Estimates, from a fitted model

For each compound: ML-estimated bulk modulus [gigapascals]; ML-estimated enthalpy of formation from the elements [eV/atom]
Zn0.98Cd0.02Se: 63, -0.85
cubic Cs2SeBr6 (Fm-3m, cubic): 14, -1.08
Na2O3Rh: 90, -1.45
SnI0.7Cl1.3: 23, -0.90
tetragonal YCo2B2C (I4/mmm, tetragonal): 190, -0.49
K2EuZn2F9: 53, -3.20
hexagonal Re0.2Pt0.8 (P6_3/mmc, hexagonal): 290, -0.07
SrYbGe4N7: 150, -0.71